Estimates for ideal, clean interfaces

## Pm-3m ZrRu(110) on Fm-3m PbF2(110)
estimated r2SCAN+rVV10 results
remark: this method failed a lab check: work of separation
work of separation: 2.04 J/m²

## BaMoO3(111) on PdCoO2(0001)
estimated r2SCAN+rVV10 results
work of separation: 5.22 J/m²

## P42/mnm TaO2(100) on P3121 GeO2(10-10)
estimated r2SCAN+rVV10 results
remark: this method failed a lab check: work of separation
work of separation: 2.73 J/m²

## IrSi(011) on HoTe(100)
estimated r2SCAN+rVV10 results
work of separation: 1.83 J/m²

## Ni2In3(01-11) on MoSi2(101)
estimated r2SCAN+rVV10 results
work of separation: 2.23 J/m²

## hexagonal C(0001) on ZrSi2(010)
estimated r2SCAN+rVV10 results
work of separation: 1.04 J/m²

## R-3c Ni3C(10-14) on R-3m CuRhO2(10-14)
estimated r2SCAN+rVV10 results
remark: this method failed a lab check: work of separation
work of separation: 3.01 J/m²

## Ni(001) on La2SiO5(−101) (X1 oxyorthosilicate structure)
estimated r2SCAN+rVV10 results
remark: this method failed a lab check: a work of adhesion's change between two substrates
work of separation: 1.46 J/m²

## CaSnF6(01-12) on perovskite CaSnO3(001)
estimated r2SCAN+rVV10 results
work of separation: 1.26 J/m²

## tetragonal GeO2(101) on SnSb2Te4(0001)
estimated r2SCAN+rVV10 results
work of separation: 0.29 J/m²

## Im-3m Mo(100) on Pbcn W2C(010)
estimated r2SCAN+rVV10 results
work of separation: 5.39 J/m²

## Ni2Si(001) on rhombohedral Ga2O3(01-12)
estimated r2SCAN+rVV10 results
remark: this method failed a lab check: work of separation
work of separation: 1.88 J/m²

## Mo(100) on Hf3AlN(001)
estimated r2SCAN+rVV10 results
work of separation: 4.74 J/m²

## ZrS2(0001) on MgPSe3(0001)
estimated r2SCAN+rVV10 results
work of separation: 0.28 J/m²

## YbSi2(10-11) on HgIn(10-14)
estimated r2SCAN+rVV10 results
work of separation: 1.13 J/m²

## TmTl(110) on CaS(100)
estimated r2SCAN+rVV10 results
remark: this method failed a lab check: work of separation
work of separation: 0.79 J/m²

## SnO2(100) on Na2Se(111)
estimated r2SCAN+rVV10 results
work of separation: 0.62 J/m²

## MgAu(111) on PtTe2(0001)
estimated r2SCAN+rVV10 results
work of separation: 0.94 J/m²

## Ni2Ge(001) on IrO2(110)
estimated r2SCAN+rVV10 results
work of separation: 2.79 J/m²

## BaMg2As2(0001) on SrCl2(111)
estimated r2SCAN+rVV10 results
work of separation: 0.28 J/m²

## Ti3O(10-10) on Te2O5(001)
estimated r2SCAN+rVV10 results
remark: this method failed a lab check: work of separation
work of separation: 6.2 J/m²

## Fm-3m DyH2(111) on I4/m Nb5Te4(110)
estimated r2SCAN+rVV10 results
work of separation: 1.23 J/m²

## P3121 BeF2(10-10) on P41212 SiO2(100)
estimated r2SCAN+rVV10 results
work of separation: 2.22 J/m²

## P63/mmc Os(0001) on Fm-3m LaMg3(111)
estimated r2SCAN+rVV10 results
work of separation: 3.32 J/m²